Compound; Space group; Case; Theory; Phonon frequency below which 90% of the heat is carried [1/cm]
K3Mg2PaS6; C2/m, No. 12; at 300 K; ML-r2SCAN+rVV10; 153